# Properties predicted by machine learning for real and hypothetical materials (not calculations)

According to ML-r2SCAN+rVV10 with HSE06 band edges, AlPO$_{4}$(10$\bar{1}$0)/LaOBr(001) has a valence band lineup (AlPO$_{4}$ measured from LaOBr) of -3.26 eV. According to ML-r2SCAN+rVV10 with HSE06 band edges, BaMoO$_{4}$(001)/ferroelectric orthorhombic HfO$_{2}$(110), lattice match 2 has a valence band lineup (BaMoO$_{4}$ measured from HfO$_{2}$) of -1.05 eV. According to ML-r2SCAN+rVV10 with HSE06 band edges, P31c Ge3N4(10-10) on R-3m Bi2Te3(0001) has a valence band lineup (Ge$_{3}$N$_{4}$ measured from Bi$_{2}$Te$_{3}$) of -0.73 eV. According to ML-r2SCAN+rVV10 with HSE06 band edges, hexagonal MoTe$_{2}$(0001)/CaGe$_{2}$O$_{5}$(100) has a valence band lineup (MoTe$_{2}$ measured from CaGe$_{2}$O$_{5}$) of 3.19 eV. At the ML-r2SCAN+rVV10 with HSE06 band edges level, Cmcm MgTi2O5(001) on P-3m1 CaI2(0001) shows a valence band lineup (MgTi$_{2}$O$_{5}$ measured from CaI$_{2}$) of -0.09 eV. At the ML-r2SCAN+rVV10 with HSE06 band edges level, CaMg$_{2}$N$_{2}$(0001)/Si$_{3}$Ge(112) [diamond structure (110)] shows a valence band lineup (CaMg$_{2}$N$_{2}$ measured from Si$_{3}$Ge) of -0.65 eV. According to ML-r2SCAN+rVV10 with HSE06 band edges, F-43m AlP(100) on Fm-3m PbTe(100) has a valence band lineup (AlP measured from PbTe) of -0.69 eV. According to ML-r2SCAN+rVV10 with HSE06 band edges, AlNbO$_{4}$(001)/Cu$_{2}$O(111) has a valence band lineup (AlNbO$_{4}$ measured from Cu$_{2}$O) of -3.01 eV. According to ML-r2SCAN+rVV10 with HSE06 band edges, CuGaSe$_{2}$(110)/GaSb(110) has a valence band lineup (CuGaSe$_{2}$ measured from GaSb) of -0.66 eV. According to ML-r2SCAN+rVV10 with HSE06 band edges, Pa-3 PtP2(100) on Fm-3m GeTe(100) has a valence band lineup (PtP$_{2}$ measured from GeTe) of -0.98 eV. According to ML-r2SCAN+rVV10 with HSE06 band edges, BiAlO$_{3}$(11$\bar{2}$0)/GaSb(110) has a valence band lineup (BiAlO$_{3}$ measured from GaSb) of -3.09 eV. At the ML-r2SCAN+rVV10 with HSE06 band edges level, SrZn$_{2}$P$_{2}$(10$\bar{1}$1)/CuInSe$_{2}$(101) shows a valence band lineup (SrZn$_{2}$P$_{2}$ measured from CuInSe$_{2}$) of 0.70 eV. According to ML-r2SCAN+rVV10 with HSE06 band edges, MnTiO$_{3}$(0001)/CuInSe$_{2}$(101) has a valence band lineup (MnTiO$_{3}$ measured from CuInSe$_{2}$) of -0.58 eV. According to ML-r2SCAN+rVV10 with HSE06 band edges, I4/mmm CsAuCl3(100) on Fm-3m LiCl(100) has a valence band lineup (CsAuCl$_{3}$ measured from LiCl) of 1.42 eV. At the ML-r2SCAN+rVV10 with HSE06 band edges level, ZrSiO$_{4}$(100)/InSe(0001) (P$\bar{6}$m2) shows a valence band lineup (ZrSiO$_{4}$ measured from InSe) of -3.32 eV. At the ML-r2SCAN+rVV10 with HSE06 band edges level, I-42m Cu2HgGeS4(110) on Fm-3m CeO2(110) shows a valence band lineup (Cu$_{2}$HgGeS$_{4}$ measured from CeO$_{2}$) of 1.86 eV. According to ML-r2SCAN+rVV10 with HSE06 band edges, Fd-3m MgAl2O4(110) on Pn-3m SiC2N4(100) has a valence band lineup (MgAl$_{2}$O$_{4}$ measured from SiC$_{2}$N$_{4}$) of -0.88 eV. According to ML-r2SCAN+rVV10 with HSE06 band edges, RaF$_{2}$(111)/InP(111)A, lattice match 2 has a valence band lineup (RaF$_{2}$ measured from InP) of -5.00 eV. According to ML-r2SCAN+rVV10 with HSE06 band edges, Fm-3m PrN(100) on Imma MgB7(010) (remark: 4f levels left out) has a valence band lineup (PrN measured from MgB$_{7}$) of 0.09 eV. At the ML-r2SCAN+rVV10 with HSE06 band edges level, CaWO$_{4}$(001)/AlAs(110) shows a valence band lineup (CaWO$_{4}$ measured from AlAs) of -3.93 eV. At the ML-r2SCAN+rVV10 with HSE06 band edges level, Na$_{2}$PtO$_{2}$(011)/Ge(111), lattice match 3 shows a valence band lineup (Na$_{2}$PtO$_{2}$ measured from Ge) of -1.23 eV. At the ML-r2SCAN+rVV10 with HSE06 band edges level, ZnF$_{2}$(100)/rhombohedral Al$_{2}$O$_{3}$(11$\bar{2}$3), lattice match 3 shows a valence band lineup (ZnF$_{2}$ measured from Al$_{2}$O$_{3}$) of -1.61 eV. According to ML-r2SCAN+rVV10 with HSE06 band edges, Ba$_{2}$CaWO$_{6}$(112)/Ga$_{7}$Te$_{10}$(01$\bar{1}$2) has a valence band lineup (Ba$_{2}$CaWO$_{6}$ measured from Ga$_{7}$Te$_{10}$) of -2.87 eV. According to ML-r2SCAN+rVV10 with HSE06 band edges, ScAl$_{3}$N$_{4}$(010) [wurtzite (11-20)]/AgAlTe$_{2}$(101) has a valence band lineup (ScAl$_{3}$N$_{4}$ measured from AgAlTe$_{2}$) of -1.65 eV. At the ML-r2SCAN+rVV10 with HSE06 band edges level, CaO$_{2}$H$_{2}$(0001)/CuSbS$_{2}$(001) shows a valence band lineup (CaO$_{2}$H$_{2}$ measured from CuSbS$_{2}$) of -1.09 eV. At the ML-r2SCAN+rVV10 with HSE06 band edges level, PbTi$_{3}$O$_{7}$(001)/GaAs(110) shows a valence band lineup (PbTi$_{3}$O$_{7}$ measured from GaAs) of -2.05 eV. At the ML-r2SCAN+rVV10 with HSE06 band edges level, trigonal SiO$_{2}$(10$\bar{1}$0)/Ho$_{2}$O$_{3}$(100) (remark: 4f levels left out) shows a valence band lineup (SiO$_{2}$ measured from Ho$_{2}$O$_{3}$) of -1.60 eV. According to ML-r2SCAN+rVV10 with HSE06 band edges, Fm-3m BaO(100) on R-3m AgInO2(01-12) has a valence band lineup (BaO measured from AgInO$_{2}$) of 0.27 eV. According to ML-r2SCAN+rVV10 with HSE06 band edges, SrZnF$_{4}$(101)/PbI$_{2}$(0001) [4H polytype] has a valence band lineup (SrZnF$_{4}$ measured from PbI$_{2}$) of -2.59 eV. At the ML-r2SCAN+rVV10 with HSE06 band edges level, K$_{2}$Te(111)/BaZnO$_{2}$(0001) shows a valence band lineup (K$_{2}$Te measured from BaZnO$_{2}$) of 0.73 eV. According to ML-r2SCAN+rVV10 with HSE06 band edges, R-3 ZnGeO3(0001) on P63mc InN(11-20) has a valence band lineup (ZnGeO$_{3}$ measured from InN) of -1.88 eV. At the ML-r2SCAN+rVV10 with HSE06 band edges level, InTaO$_{4}$(010)/BeO(10$\bar{1}$0) shows a valence band lineup (InTaO$_{4}$ measured from BeO) of -0.02 eV.